Properties predicted by machine learning for known or invented materials (not simulated directly):

1. PbTiO3/NaTa0.25Nb0.75O3 on GdScO3(001): an ML model of a dielectric-dependent hybrid with spin–orbit coupling (remark: this method failed a lab check) valence-band edge of PbTiO3 above that of NaTa0.25Nb0.75O3 1.09 eV
2. BaTiO3/LaSc0.75Al0.25O3, pseudomorphic on AgTaO3(001): an ML model of a dielectric-dependent hybrid with spin–orbit coupling (remark: this method failed a lab check) valence-band edge of BaTiO3 above that of LaAl0.25Sc0.75O3 0.23 eV
3. β-Al0.25Ga1.75O3/β-Al0.25In0.5Ga1.25O3 on β-Al0.75Ga1.25O3(−201): an ML model of a dielectric-dependent hybrid with spin–orbit coupling (remark: this method failed a lab check) valence-band edge of β-Al0.25Ga1.75O3 above that of β-Al0.25In0.5Ga1.25O3 -0.45 eV
4. La0.5Y0.5Al0.25Sc0.75O3/Pb0.5Ca0.5SnO3, pseudomorphic on K0.5Ag0.5Ta0.75Sb0.25O3(001): an ML model of a dielectric-dependent hybrid with spin–orbit coupling (remark: this method failed a lab check) valence-band edge of La0.5Y0.5Al0.25Sc0.75O3 above that of Ca0.5Pb0.5SnO3 -0.70 eV
5. KTaO3/SrSnO3, pseudomorphic on LaAl0.25Sc0.75O3(001): an ML model of a dielectric-dependent hybrid with spin–orbit coupling (remark: this method failed a lab check) valence-band edge of KTaO3 above that of SrSnO3 0.49 eV
6. LaAlO3/Ca0.5Pb0.5Hf0.25Ge0.75O3, pseudomorphic on LaScO3(001): an ML model of a dielectric-dependent hybrid with spin–orbit coupling (remark: this method failed a lab check) valence-band edge of LaAlO3 above that of Ca0.5Pb0.5Hf0.25Ge0.75O3 -0.80 eV
7. SrSnO3/AgTaO3, pseudomorphic on LaScO3(001): an ML model of a dielectric-dependent hybrid with spin–orbit coupling (remark: this method failed a lab check) valence-band edge of SrSnO3 above that of AgTaO3 -1.13 eV
8. Ca0.5Ba0.5HfO3/YIn0.25Sc0.75O3, pseudomorphic on BiScO3(001): an ML model of a dielectric-dependent hybrid with spin–orbit coupling (remark: this method failed a lab check) valence-band edge of Ba0.5Ca0.5HfO3 above that of YSc0.75In0.25O3 -0.57 eV